Estimates for ideal, clean interfaces

Formula; Functional; Remark; Result
Ca(111) on Ni2Si(101) (Co2Si structure); surrogate r2SCAN+rVV10; this method has passed no lab check, and failed one on pairs that react; interfacial cleavage energy 2.55 J/m²
BaHfN2 (001)/CaNb2O4 (100); surrogate r2SCAN+rVV10; -; work of separation (WoS) 1.07 J/m²
PbO (001) covered by V (110); surrogate r2SCAN+rVV10; this method failed a lab check: a work of adhesion's change between two substrates; interfacial cleavage energy 0.88 J/m²
Pt (100)/Ti2O (10-10); surrogate r2SCAN+rVV10; -; work of separation (WoS) 6.53 J/m²
P63mc AlN(0001)A on R-3m AgScO2(0001); surrogate r2SCAN+rVV10; -; work of separation (WoS) 2.4 J/m²
Cu3Al (021)/AuBr (001); surrogate r2SCAN+rVV10; this method failed a lab check: work of separation; work of separation (WoS) 0.5 J/m²
YNi2 (111)/CaCd2As2 (10-11); surrogate r2SCAN+rVV10; this method failed a lab check: work of separation; work of separation (WoS) 2.13 J/m²
P6422 TaSi2(10-10) on P63/mmc Pm(0001); surrogate r2SCAN+rVV10; -; work of separation (WoS) 3.18 J/m²
Cu (111)/TaO2 (100); surrogate r2SCAN+rVV10; -; work of separation (WoS) 1.04 J/m²
C2/m TaAs2(20-1) on I-42m V3S(110); surrogate r2SCAN+rVV10; -; work of separation (WoS) 2.69 J/m²
P63/mmc Be(0001) on R-3m Ti5Al2C3(0001); surrogate r2SCAN+rVV10; -; work of separation (WoS) 4.35 J/m²
LaZn5 (10-10)/Pt (100); surrogate r2SCAN+rVV10; -; work of separation (WoS) 4.72 J/m²
LaCuO3 (01-12)/Cu6Sn5 (001); surrogate r2SCAN+rVV10; -; work of separation (WoS) 2.77 J/m²
YRh2 (111)/K2Se (111); surrogate r2SCAN+rVV10; this method failed a lab check: work of separation; work of separation (WoS) 1.29 J/m²
ZrS2 (0001)/NaRhO2 (0001); surrogate r2SCAN+rVV10; -; work of separation (WoS) 0.94 J/m²
ScAs (100)/Sb2Te (0001); surrogate r2SCAN+rVV10; -; work of separation (WoS) 0.54 J/m²
Be (0001)/AgI (111)B; surrogate r2SCAN+rVV10; this method failed a lab check: work of separation; work of separation (WoS) 0.47 J/m²
LaH2 (111)/AgGaSe2 (110); surrogate r2SCAN+rVV10; this method failed a lab check: work of separation; work of separation (WoS) 1.51 J/m²
Fd-3m PrPt2(110) on P63/m Nb3S4(10-10); surrogate r2SCAN+rVV10; -; work of separation (WoS) 2.11 J/m²
PdSi (011)/Nb3Sn (110); surrogate r2SCAN+rVV10; -; work of separation (WoS) 4.12 J/m²
Hf3AlN (001)/CoAl (110); surrogate r2SCAN+rVV10; -; work of separation (WoS) 3.54 J/m²
Al (111)/SrCaSi (100); surrogate r2SCAN+rVV10; this method failed a lab check: work of separation; work of separation (WoS) 1.09 J/m²
Pnma CaSnO3(001) on Ia-3 La2O3(110); surrogate r2SCAN+rVV10; -; work of separation (WoS) 1.53 J/m²
Fd-3m YPt2(110) on Fm-3m Rb2S(110); surrogate r2SCAN+rVV10; this method failed a lab check: work of separation; work of separation (WoS) 1.09 J/m²
Im-3m Cr(110) on P4/mmm TaRu(110); surrogate r2SCAN+rVV10; -; work of separation (WoS) 4.65 J/m²
Ba3SnO (110)/LiGa (110); surrogate r2SCAN+rVV10; -; work of separation (WoS) 0.86 J/m²
HoHg (110)/trigonal SiO2 (10-10); surrogate r2SCAN+rVV10; this method failed a lab check: work of separation; work of separation (WoS) 3.13 J/m²
Ti2InN (0001)/Rh (110); surrogate r2SCAN+rVV10; -; work of separation (WoS) 6.05 J/m²
TiW (100) [bcc (100)]/tetragonal GeO2 (100); surrogate r2SCAN+rVV10; this method failed a lab check: work of separation; work of separation (WoS) 4.12 J/m²
HfTe5 (021)/AlTi4N3 (0001); surrogate r2SCAN+rVV10; -; work of separation (WoS) 2.44 J/m²
NdPt2 (100)/ScAl3 (100); surrogate r2SCAN+rVV10; -; work of separation (WoS) 3.23 J/m²
SrHg (111)/Tc (10-11); surrogate r2SCAN+rVV10; -; work of separation (WoS) 2.4 J/m²